formula  method  remark  work of separation W_sep without relaxation [J/m2]
Al2O3 with a crystalline NiW metal gate  ML-DFT (r2SCAN)  a learned potential made the glass  2.51